Machine-learning estimates, not calculations

{"compound": "P63/mcm Hf5Si3(10-10) on R-3c LaAlO3(11-20)", "method": "surrogate r²SCAN+rVV10", "remark": "this method failed a lab check: work of separation", "separation work [J m-2]": 2.5}